{"formula": "Ag", "sg": "P63/mmc", "case": "dilute Al solute", "xc": "ML-r2SCAN", "E_sol relative to the pure solute element [eV]": -0.16}